Surrogate-model predictions

Compound & Method & Interfacial work of separation [J m⁻²] \\
\hline
hexagonal Ta$_{3}$AlC$_{2}$ (0001) covered by cubic ThN (100) & estimated r2SCAN+rVV10 & 2.5 \\
orthorhombic Zr$_{2}$Se (010) covered by rhombohedral Bi$_{4}$Se$_{3}$ (0001) & estimated r2SCAN+rVV10 & 2.24 \\